Estimates, from a fitted model

Columns: ML-estimated room-temperature thermal conductivity [W/(m K)]; ML-estimated heat of formation [eV/atom]; ML-estimated Debye temperature θ_D [K]
Li3CeAs2 (P-3m1, No. 164) = 2.9 -1.10 350
Lu1.95Gd0.05Si2O7 = 6.0 -3.57 480
MgFeO2 = 8.0 -2.29 620
PdAl1.982Cr0.018O4 (Pnma, No. 62) = 9 -2.63 650
CaEr2Te4 = 1.3 -1.62 180
AlHI2 = 2.9 -0.58 130
Cu0.75Ag0.25GaTe2 = 2.6 -0.34 210
KInO2 = 5.9 -1.87 420
SrSiS3 = 1.2 -1.58 290
Na3S4Pt2 = 1.8 -0.86 220
CdSi0.4Sn0.6Sb2 = 2.2 -0.04 200
ScAlTe3 = 1.4 -1.01 190
Sr2.646La1.2Ag0.054IrSe7.35 = 0.58 -1.56 210
Ca3AlSb3 = 1.5 -0.95 250
Sn2IBr3 = 0.61 -0.76 130
Fe0.95Co0.05As = 3.4 -0.23 410
Ge2Pb2SeS5 = 0.68 -0.48 190
Sr3GaSb1.8As1.2 = 1.0 -1.03 230
Mg2C = 20 -0.06 800
Lu2Hf2Si3O13 = 5.4 -3.59 500